Machine-learning estimates, not calculations

The In_{Ge}-Cᵢ complex in zinc-blende SiGe (ordered mixed crystal) was studied in estimated hybrid DFT (HSE06), where its binding energy (positive if they attract) (between neutral defects) equals 0.94 eV.

The As_{O}-Hᵢ complex in HfZrO₄ in Pc (ordered mixed crystal) was studied in ML-predicted hybrid DFT (HSE06), where its binding energy (positive if they attract) (Fermi level at the conduction band's bottom) equals 0.35 eV.

Within ML-hybrid DFT (HSE06), the As_{Zr}-Vac_{Zr} complex in monoclinic ZrO₂ is found to have a binding energy (positive if they attract) (As_Zr(+1) + v_Zr(-4) → As_Zr–v_Zr(-3)) of 1.59 eV.

Na on Si's site next to Sn on Si's site in alpha-quartz SiO2 in P3221 was studied in surrogate hybrid DFT (HSE06), where its binding energy (positive if they attract) (between neutral defects) equals 0.86 eV.

Within ML-predicted hybrid DFT (HSE06), a Ta-for-Mo substitution neighboring a vanadium interstitial defect in 2H-MoS₂ is found to have a binding energy (positive if they attract) (between neutral defects) of 1.81 eV.

The In_{Hf}-Ti_{Hf} complex in o-HfO₂ in Pca2₁ was studied in estimated hybrid DFT (HSE06), where its binding energy (positive if they attract) (between neutral defects) equals 0.21 eV.

Within ML-hybrid DFT (HSE06), the Vac_{Al}-Naᵢ complex in alpha-Al₂O₃ in R3̄c is found to have a binding energy (positive if they attract) (v_Al(+2) + Na_i(+1) → v_Al–Na_i(+3)) of 0.48 eV.

The Li_{Al}-Feᵢ complex in w-AlN was studied in ML-predicted hybrid DFT (HSE06), where its binding energy (positive if they attract) (Li_Al(-2) + Fe_i(0) → Li_Al–Fe_i(-2)) equals 0.59 eV.

Within ML-estimated hybrid DFT (HSE06), the Sn_{Ga}-Liᵢ complex in cubic GaAs is found to have a binding energy (positive if they attract) (Sn_Ga(+1) + Li_i(+1) + 2 e⁻ → Sn_Ga–Li_i(0)) of -0.05 eV.

The C_{Zn}-O_{Zn} complex in B4 ZnO was studied in estimated hybrid DFT (HSE06), where its binding energy (positive if they attract) (C_Zn(+2) + O_Zn(0) → C_Zn–O_Zn(+2)) equals 1.67 eV.

Within estimated hybrid DFT (HSE06), the Fe_{Zn}-Teᵢ complex in sphalerite ZnTe is found to have a binding energy (positive if they attract) (between neutral defects) of 0.46 eV.

Within estimated hybrid DFT (HSE06), the P_{Zn}-W_{Ga} complex in InGaZnO₄ in P2/m (ordered mixed crystal) is found to have a binding energy (positive if they attract) (between neutral defects) of -0.04 eV.

Within estimated hybrid DFT (HSE06), the In_{Si}-P_{C} complex in 4H-SiC is found to have a binding energy (positive if they attract) (In_Si(-1) + P_C(+1) → In_Si–P_C(0)) of 0.38 eV.

The S_{Ge}-Kᵢ complex in diamond-cubic Ge in Fd3̄m was studied in ML-estimated hybrid DFT (HSE06), where its binding energy (positive if they attract) (S_Ge(0) + K_i(+1) → S_Ge–K_i(+1)) equals 0.69 eV.

B on La's site next to K on La's site in rhombohedral LaAlO3 in R-3c was studied in surrogate hybrid DFT (HSE06), where its binding energy (positive if they attract) (between neutral defects) equals 1.24 eV.

The Sc_{Si}-Naᵢ complex in diamond cubic Si in Fd3̄m was studied in ML-estimated hybrid DFT (HSE06), where its binding energy (positive if they attract) (Sc_Si(-1) + Na_i(+1) → Sc_Si–Na_i(0)) equals 0.71 eV.